According to ML-r2SCAN with HSE06's shift, amorphous Sr84Bi16 oxide (remark: a learned potential made the glass; this method failed a lab check) has a predicted Tauc gap of 3.08 eV. At the ML-r2SCAN on a learned potential's paths level, Cu vacancy migration in Cu3SbS4 in I-42m, No. 121 (path: the easiest) shows a migration barrier of 0.90 eV. According to ML-r2SCAN+rVV10, a film of Sr2PdO3(101) on Cr2O3(01-12) (remark: this method failed a lab check) has a work of separation of 1.35 J/m². At the ML-r2SCAN level, (Sc2O3)0.88(La2O3)0.12 glass (remark: a learned potential made the glass) shows a static dielectric constant of 21.3. According to ML-r2SCAN+rVV10, an As2O3(0 1 0) slab in P21/c, No. 14 (from the bulk band edges) has an ionization energy of 6.19 eV. At the ML-r2SCAN with HSE06 band edges level, the point defect V_Sr in Ba2SrB2O6 in R-3m, No. 166 (defect formation energy minimized over growth conditions) (remark: further charges may be stable) shows a formation energy with Fermi level in mid gap of -0.31 eV. According to ML-r2SCAN, orthorhombic perovskite RhSrO3 has a predicted band gap of 0.00 eV. At the ML-r2SCAN level, Ni8TmEr3Li4 in Cmcm, No. 63 shows a plasma frequency of 3.11 eV.